Rough figures, taken from calculations and perturbed at random

Within approximate HSE06, C substituting for Ga paired with substitutional C on the Ga sublattice in hexagonal GaN is found to have an energy of the +1/0 transition above the valence band top of 2.77 eV.
Within approximate HSE06, a nearest-neighbor pair of a vacant oxygen site and a W_Hf substitution in m-HfO2 is found to have a location of ε(+4/+3) above the valence band edge of 1.92 eV.
An extra, interstitial F atom beside a B_Ge substitution in germanium was studied in approximate HSE06, where its pair binding energy for a Fermi level at the valence band's top equals 0.72 eV.
N on O's site next to Zr on Al's site in alpha-Al2O3 was studied in approximate HSE06 (remark: N_O–Zr_Al(+4) may not be converged; the host may rearrange around N_O–Zr_Al(+4)), where its transition level above valence band (+4/+2) equals 0.97 eV.
Substitutional Ge on the Si site and S at a site normally held by O on neighbouring sites in alpha-quartz SiO2 was studied in approximate HSE06 (remark: Ge_Si–S_O(+3) may not be converged; the host may rearrange around Ge_Si–S_O(+3); S_O(+2) may not be converged; the host may rearrange around S_O(+2)), where its binding energy (positive if they attract) (Fermi level at the valence band's top) equals 1.11 eV.
The V_Si defect as a nearest neighbour of a vacancy on the Si sublattice in 3C-SiC (F-43m) was studied in approximate HSE06 (remark: v_Si–v_Si(0) can rearrange into a lower defect; v_Si–v_Si(-2) can rearrange into a lower defect), where its transition level below conduction band (0/-2) equals 0.27 eV.
Sc substituting for Hf directly beside the Si_Hf substitutional defect in HfZrO4 (Pc) (an ordered alloy) was studied in approximate HSE06 (remark: some electrons of Sc_Hf–Si_Hf(-2) may be the host's own), where its binding energy (positive if they attract) (Sc_Hf(-1) + Si_Hf(-1) → Sc_Hf–Si_Hf(-2)) equals -0.34 eV.
Al on the Si sublattice with Y on the Hf sublattice as its nearest neighbour in zircon-type HfSiO4 was studied in approximate HSE06, where its energy of the -1/-2 transition above the valence band top equals 0.85 eV.